{"compound": "Ho2Ru2O7 pyrochlore", "method": "ML-r2SCAN meta-GGA", "remark": "without LO-TO splitting", "top zone-centre optical mode [cm^-1]": 711}
{"compound": "amorphous Al73Cu13Ta7Ba7 oxide", "method": "ML-r2SCAN+rVV10", "remark": "a learned potential made the glass", "formation energy [eV per atom]": -3.04}
{"compound": "cubic Cu4 Pt1 Y1", "space_group": "F-43m", "method": "ML-r2SCAN meta-GGA", "ρ(300 K) [μΩ-cm]": 19.0}
{"compound": "orthorhombic Ga1 Sb1", "space_group": "Pnma", "system": "neutral Sb monovacancy (VSb), μ_Sb at the Sb-rich limit", "method": "ML-r2SCAN meta-GGA", "formation energy E_f [eV]": 1.97}
{"compound": "Os(0001) on Ti-ended Ti2AlN(0001) (211 MAX structure)", "method": "ML-r2SCAN+rVV10", "remark": "this method failed a lab check", "work of separation [J/m2]": 6.34}
{"compound": "monoclinic B2 Er2 Li2 O7", "space_group": "P21/c", "method": "ML-r2SCAN meta-GGA", "remark": "without LO-TO splitting", "top zone-centre optical mode [cm^-1]": 1395}
{"compound": "tetragonal C4 Hf3 Mn1", "space_group": "I4/mmm", "system": "neutral C monovacancy (VC), μ_C at the C-rich limit", "method": "ML-r2SCAN meta-GGA", "formation energy E_f [eV]": 0.36}
{"compound": "N solute in Cu at 900 K", "method": "ML-r2SCAN meta-GGA", "ΔG_seg (bulk → GB) [eV]": -0.56}
{"compound": "tetragonal Mg1 P2 Si1", "space_group": "I-42d", "system": "Si-site Zn (ZnSi), defect formation energy minimized over growth conditions", "method": "ML-r2SCAN with HSE06 band edges", "remark": "further charges may be stable", "energy of defect formation with the Fermi level at the gap centre [eV]": 1.91}
{"compound": "monoclinic I1 O6 Pb2 Rb1(100) surface", "space_group": "P21/c", "system": "from the bulk band edges", "method": "ML-HSE06 hybrid DFT", "VBM depth below vacuum [eV]": 5.30}
{"compound": "Mo(100)/Bi2Te3 monolayer contact", "method": "ML-r2SCAN+rVV10", "unrelaxed W_sep [J/m2]": 3.90}
{"compound": "cubic YNi2(100) on a tetragonal BaSrTi2O6(100) [perovskite (110)] substrate, fit 3", "method": "ML-r2SCAN+rVV10 with HSE06 band edges", "remark": "this method failed a lab check", "n-type barrier height [eV]": 0.06}
{"compound": "ZrPd2 homobilayer", "method": "ML-r2SCAN+rVV10", "remark": "this method failed a lab check", "work of separation [J/m2]": 0.407}
{"compound": "monoclinic O6 Si2 Sn1(100) surface", "space_group": "C2/c", "method": "ML-r2SCAN meta-GGA", "γ_surf [J/m2]": 1.10}
{"compound": "C13H16Br2Gd", "space_group": "P-1", "method": "ML-r2SCAN+rVV10", "estimated energy band gap [eV]": 2.73}
{"compound": "film of Pd(111) on Nb2O5(111)", "method": "ML-r2SCAN+rVV10 with HSE06 band edges", "n-type barrier height [eV]": 0.99}
{"compound": "tetragonal N3 Sr2 W1", "space_group": "P41", "method": "ML-r2SCAN meta-GGA", "remark": "without LO-TO splitting", "top zone-centre optical mode [cm^-1]": 931}
{"compound": "glassy Ti0.87Mg0.13O1.87", "method": "ML-r2SCAN+rVV10", "remark": "a learned potential made the glass", "E [GPa]": 124}
{"compound": "monoclinic Bi1 O6 Sc1 Sr2", "space_group": "P21/c", "system": "Sc-site Zr (ZrSc), defect formation energy minimized over growth conditions", "method": "ML-r2SCAN with HSE06 band edges", "remark": "further charges may be stable", "energy of defect formation with the Fermi level at the gap centre [eV]": -0.35}
{"compound": "a-La0.5Y0.5O1.29N0.14/Si gate stack", "method": "ML-r2SCAN with hybrid band edges", "remark": "a learned potential made the glass; this method failed a lab check", "CBO (La0.5Y0.5O1.29N0.14 relative to Si) [eV]": 1.39}
{"compound": "orthorhombic As1 Cu1 Li2", "space_group": "Cmcm", "method": "ML-HSEsol", "ion-clamped dielectric constant": 10.2}
{"compound": "Ca2Ag2Sn3", "space_group": "Cmcm", "method": "ML-r2SCAN meta-GGA", "ωp [eV]": 3.39}
{"compound": "glassy Ga10Sn4Te86", "method": "ML-r2SCAN+rVV10", "remark": "a learned potential made the glass", "E [GPa]": 21.0}
{"compound": "amorphous Sr53As29Mg18 oxynitride with 23% N", "method": "ML-r2SCAN meta-GGA", "remark": "a learned potential made the glass", "formation energy [eV per atom]": -2.35}
{"compound": "Y2OsIr3", "space_group": "R-3m", "system": "(11-20) surface", "method": "ML-r2SCAN meta-GGA", "γ_surf [J/m2]": 2.24}
{"compound": "amorphous SiO2/HfO2 with a mixed-oxide dipole layer (75% Tl, 25% P)", "method": "ML-r2SCAN meta-GGA", "remark": "a learned potential made the glass; this method failed a lab check; the HfO2 is largely crystalline", "ΔVT [V]": -1.099}
{"compound": "monoclinic Sb1 Se4 U1(40-1) surface", "space_group": "C2/m", "method": "ML-r2SCAN+rVV10", "γ_surf [J/m2]": 0.24}
{"compound": "hexagonal Ti2AlN(0001)/cubic Li2Te(111)", "method": "ML-r2SCAN+rVV10", "remark": "this method failed a lab check", "work of separation [J/m2]": 1.04}
{"compound": "orthorhombic Ba3 O7 Sr4", "space_group": "Immm", "system": "Ba-site K (KBa), defect formation energy minimized over growth conditions", "method": "ML-r2SCAN with HSE06 band edges", "remark": "further charges may be stable", "energy of defect formation with the Fermi level at the gap centre [eV]": -0.92}
{"compound": "orthorhombic Ag5 Pt1", "space_group": "Cmmm", "method": "ML-r2SCAN meta-GGA", "rigidity modulus [GPa]": 36.4}
{"compound": "monoclinic La1 N3 Nb1 Zr1", "space_group": "P21/m", "system": "neutral N monovacancy (VN), μ_N at the N-rich limit", "method": "ML-r2SCAN meta-GGA", "formation energy E_f [eV]": 3.26}
{"compound": "monoclinic O3 S1(110) surface", "space_group": "C2/m", "system": "from the bulk band edges", "method": "ML-HSE06 hybrid DFT", "VBM depth below vacuum [eV]": 10.69}